TcZr gate electrode on a-ZrO2 by ML-DFT-r2SCAN (remark: a learned potential made the glass) → ideal work of separation with unrelaxed surfaces 3.79 J m-2
c-BN(001) covered by Sr5Si3 by ML-DFT-r2SCAN → areal energy density of the interface 3.52 J m-2
amorphous Ge22Te49Se29 by ML-r2SCAN with HSE06's shift (remark: a learned potential made the glass; this method failed a lab check) → predicted Eg (Tauc) 0.88 eV
(1 1 6)-oriented MgCdSe2 surface (P-4m2, tetragonal) by ML-r2SCAN+rVV10 → surface energy σ 0.60 J m-2
LaCuIn6 (P4/mmm, tetragonal) by ML-DFT-r2SCAN → compression modulus 59 GPa
Ho3Ga4 (Cmcm) by ML-DFT-r2SCAN (remark: 4f levels left out) → predicted bandgap 0.00 eV
BaMgO2 (Pnma, orthorhombic), missing O atom by ML-DD-RSH-CAM (remark: further charges may be stable) → trap level Et − Ev (1+/0) 4.58 eV
Ba15Zr16PaO48 (Cm, monoclinic) by ML-DFT-HSE06 → predicted bandgap 0.63 eV
KRbGa2H8 (R-3) by ML-DFT-r2SCAN → shear modulus of elasticity 5.9 GPa
1L SnSe supported on Zn(0001) by ML-r2SCAN+rVV10 → work of separation without relaxation 0.59 J m-2
Mg10Be5B6P4C15 (Cm, monoclinic) by ML-DFT-r2SCAN → heat of formation -0.18 eV atom⁻¹
amorphous Si64Na22Cu14 oxynitride with 32% N by ML-DFT-r2SCAN (remark: a learned potential made the glass) → εs 7.00